According to ML-r²SCAN, Ba5Lu8Zn4O21 in I4/m, tetragonal has a bulk modulus of 134 GPa.

At the ML-PBEsol level, Al2Te4O11 in P21/c, monoclinic shows a bulk modulus of 59 GPa.

According to ML-r²SCAN, CaLa4Ir2 in Ima2 has a bulk modulus of 37.1 GPa.

According to ML-r²SCAN, LaBr2Cl in I4/m, tetragonal has a bulk modulus of 31.0 GPa.

At the ML-r²SCAN level, Al8CO14 in Cm, monoclinic shows a bulk modulus of 204 GPa.

At the ML-r²SCAN level, BiB2O4(OH) in P21 shows a bulk modulus of 76 GPa.

At the ML-r²SCAN level, Sr18Ca4Cu4Ru3Au3 in I4mm shows a bulk modulus of 22.9 GPa.

According to ML-r²SCAN, La6RhPt5 in C2/m, monoclinic has a bulk modulus of 83 GPa.

At the ML-r²SCAN level, MgZrMn8Zn2 in R3m, rhombohedral shows a bulk modulus of 68 GPa.

According to ML-r²SCAN+U, CaLa3Mn2TiNbO12 in P21, monoclinic has a bulk modulus of 150 GPa.

According to ML-r²SCAN+U, Li3Ni4SbO8 in C2/m, monoclinic has a bulk modulus of 139 GPa.

According to ML-r²SCAN, Tl7Cu6Bi5P3 in Fm-3m has a bulk modulus of 47.5 GPa.